Estimated by a model fitted to DFT

Q: What does ML-predicted r²SCAN+rVV10 give for P63/mmc VP(10-10) on Pmmn Ag3Sn(001)?
A: The work of separation (WoS) is 1.5 J/m².

Task: estimate the ML-predicted r²SCAN+rVV10 result for cubic VN(100)/matlockite-type BaHBr(001) (remark: this method failed a lab check: work of separation).
Answer: work of separation (WoS) 0.37 J/m²

Q: What does ML-predicted r²SCAN+rVV10 give for P21/m In6S7(001) on P3121 GeO2(10-11)?
A: The work of separation (WoS) is 0.89 J/m².

Task: estimate the ML-predicted r²SCAN+rVV10 result for tetragonal MnIr(110)/hexagonal Zr5Si3(10-10).
Answer: work of separation (WoS) 4.2 J/m²

Task: estimate the ML-predicted r²SCAN+rVV10 result for cubic LuRh2(100)/tetragonal WO3(001) (remark: this method failed a lab check: work of separation).
Answer: work of separation (WoS) 2.9 J/m²

Q: What does ML-predicted r²SCAN+rVV10 give for Fm-3m Pt(111) on P4/mmm TaRu(101)?
A: The work of separation (WoS) is 5.58 J/m².

Q: What does ML-predicted r²SCAN+rVV10 give for cubic AlAs(110)/hexagonal perovskite Ba5Ta4O15(0001)?
A: The work of separation (WoS) is 0.34 J/m².

Q: What does ML-predicted r²SCAN+rVV10 give for orthorhombic SrSn(001)/rhombohedral CaSnF6(01-12) (remark: this method failed a lab check: work of separation)?
A: The work of separation (WoS) is 0.78 J/m².

Q: What does ML-predicted r²SCAN+rVV10 give for I-43d Cu15Si4(100) on Im-3m V(100)?
A: The work of separation (WoS) is 3.81 J/m².

Q: What does ML-predicted r²SCAN+rVV10 give for CuAu-I-type MnPt(110)/tetragonal Zr2Si(211)?
A: The work of separation (WoS) is 3.88 J/m².

Q: What does ML-predicted r²SCAN+rVV10 give for rhombohedral Sb(0001)/rhombohedral Bi2GeTe4(0001) (remark: this method failed a lab check: work of separation)?
A: The work of separation (WoS) is 0.37 J/m².

Q: What does ML-predicted r²SCAN+rVV10 give for hexagonal AlB2(10-12)/cubic CdS(100) (remark: this method failed a lab check: work of separation)?
A: The work of separation (WoS) is 1.73 J/m².

Q: What does ML-predicted r²SCAN+rVV10 give for orthorhombic BiTi8O7(010)/hexagonal Mg(10-10)?
A: The work of separation (WoS) is 1.28 J/m².

Task: estimate the ML-predicted r²SCAN+rVV10 result for cubic Ir3Ge7(100)/rock-salt ThGe(100).
Answer: work of separation (WoS) 2.06 J/m²

Task: estimate the ML-predicted r²SCAN+rVV10 result for Pnma Ni2Si(100) on P63/mmc Zr3Al3C5(0001).
Answer: work of separation (WoS) 3.32 J/m²

Q: What does ML-predicted r²SCAN+rVV10 give for orthorhombic Rb2PtS2(001)/cubic ScN(100)?
A: The work of separation (WoS) is 0.31 J/m².

Task: estimate the ML-predicted r²SCAN+rVV10 result for cubic Rb3AuO(100)/monoclinic InGa3N4(010) [wurtzite (11-20)].
Answer: work of separation (WoS) 1.01 J/m²

Q: What does ML-predicted r²SCAN+rVV10 give for rhombohedral SrSn2As2(0001)/orthorhombic YSi(001)?
A: The work of separation (WoS) is 0.82 J/m².

Q: What does ML-predicted r²SCAN+rVV10 give for hexagonal NdGa2(0001)/face-centered cubic Rh(111)?
A: The work of separation (WoS) is 4.18 J/m².

Task: estimate the ML-predicted r²SCAN+rVV10 result for cubic YIr2(111)/orthorhombic InBr(010) (remark: this method failed a lab check: work of separation).
Answer: work of separation (WoS) 2.14 J/m²

Q: What does ML-predicted r²SCAN+rVV10 give for a film of Li(110) on VB(101) (remark: this method has passed no lab check, and failed one on pairs that react)?
A: The interfacial cleavage energy is 2.34 J/m².

Task: estimate the ML-predicted r²SCAN+rVV10 result for a film of Ba(110) on NbB(010) (remark: this method has passed no lab check, and failed one on pairs that react).
Answer: interfacial cleavage energy 1.56 J/m²

Q: What does ML-predicted r²SCAN+rVV10 give for cubic FeCo(110)/trigonal Nd2O2Se(0001) (remark: this method failed a lab check: work of separation)?
A: The work of separation (WoS) is 1.46 J/m².

Task: estimate the ML-predicted r²SCAN+rVV10 result for orthorhombic AuSn4(001)/hexagonal Pt2B(10-10).
Answer: work of separation (WoS) 1.88 J/m²

Task: estimate the ML-predicted r²SCAN+rVV10 result for hexagonal WC(10-10)/trigonal PtSe2(0001).
Answer: work of separation (WoS) 0.6 J/m²

Task: estimate the ML-predicted r²SCAN+rVV10 result for tetragonal BaMoO4(001)/tetragonal Ba2OTe(001).
Answer: work of separation (WoS) 0.39 J/m²

Task: estimate the ML-predicted r²SCAN+rVV10 result for cubic Ba2MgWO6(110)/tetragonal Si3Ge(112) [diamond structure (110)].
Answer: work of separation (WoS) 1.66 J/m²

Task: estimate the ML-predicted r²SCAN+rVV10 result for tetragonal Ta3B2(100)/tetragonal SnO2(100) (remark: this method failed a lab check: work of separation).
Answer: work of separation (WoS) 3.88 J/m²

Task: estimate the ML-predicted r²SCAN+rVV10 result for a film of Hf(0001) on S-terminated Ti2SC(0001) (remark: this method has passed no lab check, and failed one on pairs that react).
Answer: interfacial cleavage energy 3.46 J/m²

Q: What does ML-predicted r²SCAN+rVV10 give for orthorhombic YGe(010)/hexagonal CuS(0001)?
A: The work of separation (WoS) is 2.58 J/m².

Q: What does ML-predicted r²SCAN+rVV10 give for α-Ti3SiC2(0001)/cubic TiN(100)?
A: The work of separation (WoS) is 2.99 J/m².

Q: What does ML-predicted r²SCAN+rVV10 give for tetragonal PaAs2(001)/cubic ScNiBi(110) (remark: this method failed a lab check: work of separation)?
A: The work of separation (WoS) is 1.38 J/m².